Neural-network predictions for possibly hypothetical materials (not calculations).

SrY2PtO6 (space group R-3), (10-11) surface, from the bulk band edges
functional: ML-r²SCAN
IP: 3.70 eV

MgNiGe3O8 (space group R-3m), (01-15) surface, from the bulk band edges
functional: ML-HSE06
IP: 8.45 eV